crystal	space group	case	theory	remark	result
Rb4PaU3S12	Im-3m	(321) surface	ML-r²SCAN+rVV10	-	surface energy 0.61 J/m²
non-crystalline SnO2–Ta2O5–Al2O3–GeO2 (51.9 mol% SnO2, 18.8 mol% Ta2O5, 11 mol% Al2O3, 18.2 mol% GeO2)	-	-	ML-r²SCAN	a learned potential made the glass	static dielectric constant 13.4
amorphous Co88La12 oxide	-	-	ML-r²SCAN+rVV10	a learned potential made the glass	Young's modulus 102 GPa
non-crystalline In2O3–TiO2 (46 mol% In2O3, 54 mol% TiO2)	-	-	ML-r²SCAN	a learned potential made the glass	static dielectric constant 20.4
kesterite copper zinc tin sulphide	-	-	ML-r²SCAN	-	mean lattice thermal conductivity with one isotope of each element at 300 K by the Boltzmann equation in r2SCAN 9.4 W/(m K)
P4/nmm TmOI(001) on R-3m CuCrO2(1-102)	-	-	ML-r²SCAN+rVV10 with HSE06 band edges	4f levels left out	valence offset (film less substrate) -1.26 eV
amorphous SiO2/HfO2 interface modified by an oxide layer of 50 at.% Ba and 50 at.% Sb on a cation basis	-	-	ML-r²SCAN	a learned potential made the glass; this method failed a lab check; the HfO2 is largely crystalline	threshold shift -0.965 V
Cr8Nb3Hf (11-20) surface	P3m1, trigonal	-	ML-r²SCAN	-	work function 4.14 eV
Br2GeF8	C2/m, monoclinic	-	ML-r²SCAN+rVV10	-	electron effective mass 1.68 electron masses
In3Hf gate on a-SiO2	-	-	ML-r²SCAN	a learned potential made the glass; this method failed a lab check	effective work function 4.15 eV
Be2Sr8GeSi5B4O28	P1, triclinic	-	ML-r²SCAN	-	electronic permittivity 2.88
β-Al0.75In0.5Ga0.75O3/β-Ga1.5In0.5O3 heterojunction (substrate: β-AlIn0.25Ga0.75O3(001))	-	-	an ML model of a dielectric-dependent hybrid with spin–orbit coupling	this method failed a lab check	electron barrier from the first layer into the second -0.37 eV
Al3In2As3Te3	Pmm2, orthorhombic	-	ML-r²SCAN+rVV10	-	predicted band gap 0.79 eV
InNd2N3	Pnma, orthorhombic	O_N center	ML-r²SCAN with HSE06 band edges	further charges may be stable; 4f levels left out	transition level above valence band (+1/0) 1.66 eV
Ru3V on amorphous HfO2	-	-	ML-r²SCAN	a learned potential made the glass	unrelaxed work of separation 2.36 J/m²
Si (001)/ErGa3 interface, with Er segregated at the interface	-	-	ML-r²SCAN	-	interface energy 0.34 J/m²
CdBr2 (0001) [4H polytype]/Si (111), fit 2	-	-	ML-r²SCAN+rVV10 with HSE06 band edges	-	valence offset (film less substrate) -2.77 eV
Nb4Sr3O12F2 (71-1) surface	C2/c, monoclinic	-	ML-r²SCAN	-	ionization energy 6.68 eV
MoNiCa2O6	R3, rhombohedral	-	ML-r²SCAN	-	predicted band gap 1.94 eV
BaTi2P2O8	P-1, triclinic	-	ML-r²SCAN+U	without LO-TO splitting	highest zone-center phonon 1086 cm⁻¹
non-crystalline Hf0.39Sc0.29Si0.27Zr0.05O1.3N0.37	-	-	ML-r²SCAN+rVV10	a learned potential made the glass	Young's modulus 135 GPa
non-crystalline Ge0.78Al0.22O1.62N0.18	-	-	ML-r²SCAN+rVV10	a learned potential made the glass	formation energy -1.83 eV/atom
Al2SiO5 (001) covered by Cd (0001)	-	-	ML-r²SCAN+rVV10 with HSE06 band edges	-	electron barrier 3.21 eV
lanthanum zirconium oxide (La2Zr2O7)	Fd-3m, cubic	-	ML-r²SCAN	-	bulk modulus 167 GPa